ML-r2SCAN gives the Ba-Co-Sn compound BaCo₂Sn₉ (space group P6/mmm) a unscreened plasma energy of free electrons of 2.71 eV. ML-r2SCAN predicts that the Ti-Ru-Au compound TiRuAu₃ (space group Cmmm) has a unscreened plasma energy of free electrons of 3.48 eV. ML-r2SCAN gives the Sr-Cu-Au compound Sr₄Cu₃Au (space group P4/mmm) a unscreened plasma energy of free electrons of 5.10 eV. ML-r2SCAN gives the La-Ni-In compound La₄NiIn (space group P2₁/m) a unscreened plasma energy of free electrons of 2.21 eV.